- glassy Al₀.₅La₀.₂₈Sr₀.₂₂OxNy (N/(N+O) = 0.4): an ML model of a learned potential density 4.41 g/cm³
- glassy Ge₀.₁Se₀.₉: an ML model of a learned potential density 4.02 g/cm³
- glassy La₂O₃-TiO₂-SiO₂ (32.6 mol% TiO₂ and 19.3 mol% SiO₂, balance La₂O₃): an ML model of a learned potential density 5.41 g/cm³
- glassy S₈₃Si₁₁Te₆: an ML model of a learned potential density 2.15 g/cm³
- glassy As₁₀Ge₂₈S₁₄Te₄₈: an ML model of a learned potential density 4.83 g/cm³
- glassy Y₂O₃/Sc₂O₃-doped SiO₂ (13.9 mol% Y₂O₃ and 1.7 mol% Sc₂O₃): an ML model of a learned potential density 2.93 g/cm³
- amorphous Si40Y36Mg13La11 oxide: an ML model of a learned potential density 4.10 g/cm³
- glassy As₈Sb₃₁Si₁₄Te₄₇: an ML model of a learned potential density 5.32 g/cm³
- glassy SiO₂-Al₂O₃-TiO₂ (29.9 mol% Al₂O₃ and 5.2 mol% TiO₂, balance SiO₂): an ML model of a learned potential density 2.46 g/cm³
- glassy Si₀.₇₉Y₀.₂₁O₁.₈₉₅: an ML model of a learned potential density 2.77 g/cm³
- glassy Si₀.₈₇Al₀.₀₇Ta₀.₀₆OxNy (N/(N+O) = 0.22): an ML model of a learned potential density 2.83 g/cm³
- glassy Ga₃₃Sb₇Se₃₄Te₂₆: an ML model of a learned potential density 4.97 g/cm³